glassy Zn0.3B0.29Si0.29La0.12OxNy (N/(N+O) = 0.5) by ML-r2SCAN+rVV10 (remark: a learned potential made the glass) → density (d) 3.95 g/cc
glassy As45Ga31Se24 by ML-r2SCAN+rVV10 (remark: a learned potential made the glass) → density (d) 4.93 g/cc
amorphous Fe70Al13B17 by ML-r2SCAN (remark: a learned potential made the glass) → density (d) 6.69 g/cc
glassy Zn0.51In0.44W0.05O1.32 by ML-r2SCAN+rVV10 (remark: a learned potential made the glass) → density (d) 6.42 g/cc
glassy In41S29Se30 by ML-r2SCAN+rVV10 (remark: a learned potential made the glass) → density (d) 5.11 g/cc
glassy La0.56Ca0.38Al0.06O1.31 by ML-r2SCAN+rVV10 (remark: a learned potential made the glass) → density (d) 5.01 g/cc
glassy As6Sb62Se18Te14 by ML-r2SCAN+rVV10 (remark: a learned potential made the glass) → density (d) 5.87 g/cc
glassy Si0.64Hf0.36O2 by ML-r2SCAN+rVV10 (remark: a learned potential made the glass) → density (d) 4.48 g/cc